Crystal  Symmetry  Theory  Hole eff. mass [m_e]
trigonal Si7Sn7Ge2C8N8  P3m1, trigonal  ML-r2SCAN+rVV10  0.6
monoclinic Pt(NH3)2(OH)Br·H2O  P21/c, monoclinic  ML-r2SCAN+rVV10  4
CuMoF6  I4/mmm  ML-r2SCAN+U  2.7
monoclinic SrThF6  P2/c, monoclinic  ML-r2SCAN+rVV10  5